{"compound": "TaRh3 on β-Ga2O3(001)", "method": "ML-r2SCAN with HSE06 band edges", "remark": "this method failed a lab check", "electron barrier [eV]": 0.52}
{"compound": "trigonal Bi2TeS2", "space_group": "P3m1", "method": "ML-r2SCAN+rVV10", "remark": "without LO-TO splitting", "highest zone-center phonon [cm-1]": 245}
{"compound": "NbCoTe3 bilayer", "method": "ML-r2SCAN+rVV10", "remark": "this method failed a lab check", "work of separation [J/m²]": 0.344}
{"compound": "monoclinic Sc2MnZrS6", "space_group": "P2_1/c", "system": "neutral vacancy on the S sublattice (VS), S-rich", "method": "ML-r²SCAN", "formation energy [eV]": 3.77}
{"compound": "triclinic Zn2Sn3Ge7AsP19", "space_group": "P-1", "system": "Sn on the Zn site (SnZn)", "method": "ML-HSE06", "remark": "further charges may be stable", "transition level above valence band (+1/0) [eV]": 0.91}
{"compound": "amorphous Bi19Ge16Te55S10 (at.%)", "method": "ML-r2SCAN with HSE06's shift", "remark": "a learned potential made the glass; this method failed a lab check", "estimated Tauc gap [eV]": 0.74}
{"compound": "La7PmAlSe7I7O24", "space_group": "P-1", "method": "ML-r²SCAN", "hole mass [m_e]": 4.0}
{"compound": "triclinic ScPSe3S", "space_group": "P-1", "system": "Sb substituting for Se (SbSe), in the growth that favours it most", "method": "ML-r2SCAN+rVV10 with HSE06 band edges", "remark": "further charges may be stable", "formation energy with Fermi level in mid gap [eV]": 1.82}
{"compound": "orthorhombic CoSc2Bi5", "space_group": "Pbam", "method": "ML-r²SCAN", "plasma frequency [eV]": 3.38}
{"compound": "amorphous Co64Ta36 (at.%)", "method": "ML-r²SCAN", "remark": "a learned potential made the glass", "density [g/cm³]": 12.93}
{"compound": "Li on 3C-SiC(110)", "method": "ML-r2SCAN with HSE06 band edges", "remark": "this method failed a lab check", "electron barrier [eV]": 0.72}
{"compound": "amorphous Ge16As8P13Se63 (at.%)", "method": "ML-r²SCAN", "remark": "a learned potential made the glass", "static dielectric constant": 9.3}